According to ML-r2SCAN+rVV10, amorphous W56Zr44 oxynitride with 55% N (remark: a learned potential made the glass) has an E-modulus of 128 GPa.

At the ML-r2SCANh level, ordered ZnZr0.25Ti0.75N2 (P3m1, no. 156) shows an ion-clamped dielectric constant of 9.0.